Predictions of a model fitted to DFT (not calculations):

Calculations on Ge9S76Te15 glass with ML-r2SCAN (remark: a learned potential made the glass) yield a static relative permittivity εr of 8.2. With ML-HSE06 with spin–orbit coupling, we obtain for Al0.4375Ga0.5625Sb/InAs0.9375P0.0625 on InAs(001) (remark: this method failed a lab check) a valence-band edge of Al0.4375Ga0.5625Sb above that of InAs0.9375P0.0625 of 0.46 eV.